Estimates, from a fitted model

# ML-estimated atomic volume [Å³]; ML-estimated shear modulus [GPa]; ML-estimated energy of formation [eV/atom]; ML-estimated polycrystalline bulk modulus [gigapascals]
Pd5TlGe: 15.85 49.6 -0.39 148
Sr3Ti1.79Fe0.21O7: 12.94 78 -3.3 146
Mg2SiTe5: 30.1 15.1 -0.60 30.5
Li3V6CoMo5S25: 17.77 33.6 -1.0 64
CrBaH6C4O2F5: 11.32 11.1 -1.5 21.8
Pr3Ir8N6: 13.74 92 -0.34 221
Rb2Li3InO4: 14.34 29.7 -1.9 55
FeAsS2Cl: 21.1 17.0 -0.57 28.2
MgMn: 17.45 35.2 0.01 58
V14H18F2GeI4N2: 12.09 28.0 -0.55 47.4
YIO: 24.0 23.6 -3.0 37.8
MnCo: 11.82 91 -0.15 168
DyCuPO [P4/nmm]: 14.66 62 -2.0 127
BaTi0.05Mn0.95O3: 13.14 55 -2.6 112
Cs3EuH8O7: 14.45 11.0 -1.6 23.4
PCO3BrNF6 [P-1]: 15.06 5.5 -1.6 10.4